Estimates, from a fitted model

# ML-estimated bandgap [eV]; ML-estimated polycrystalline Young's modulus [GPa]; ML-estimated total thermal conductivity [W/(m K)]; ML-estimated bulk modulus [gigapascals]; ML-estimated T_m [kelvin]
Ga0.18Al1.82Se3 (P6_1) is 3.13 55 1.35 42.1 1400
Cs4Si0.03Ge0.97P4Se12 is 2.00 17 0.54 13.0 780
Al(AgS)3 is 2.11 34 0.326 47.1 1100
PdC4N8H6O2 is 2.77 20 3.16 14.2 450
Ba0.98Y0.02SnO3 is 3.40 240 8.3 170 2100
Cu1.02S0.98O is 1.89 73 5.2 76 960
Rb2CaNb2Se11 is 1.46 29 0.64 19.7 1000
La6HgSn2Se14 is 1.63 63 0.59 50 1400
Zn0.75Mn0.25Ga2Se4 (I-42m) is 2.32 62 2.76 47.9 1300
Sb1.8In0.2Te3 is 0.35 46 0.83 35.8 810
Ga1.92Fe0.08O3 is 4.28 220 9.2 195 1900
CsGdCuSe3 is 1.65 43 0.88 31.3 1300
Cd0.05Mg0.95Te (P6_3/mmc) is 3.16 37 2.62 38.8 1300
Ca3.38Gd0.62Bi3 is 0.29 58 1.27 40.3 1600
LiV(AgS2)2 (Ama2) is 1.44 26 1.19 24.3 970
RbTmSe2 is 3.19 62 2.29 41.1 1700